{"formula": "CsK2CaCl5", "sg": "No. 71", "xc": "ML-r2SCAN+rVV10", "hole effective mass [m_0]": 4}